Task: estimate the ML-r2SCAN result for Ir8S (I4/mmm, tetragonal).
Answer: energy width ΔE of the hyperbolic window 0.00 eV

Task: estimate the ML-r2SCAN result for Hf21Ga10Ni3Ge5 (P-62m).
Answer: energy width ΔE of the hyperbolic window 0.00 eV